Estimated by a model fitted to DFT

cubic palladium(100) covered by tungsten(100) (Im-3m) / ML-estimated r2SCAN+rVV10 / work of separation 5.4 J/m²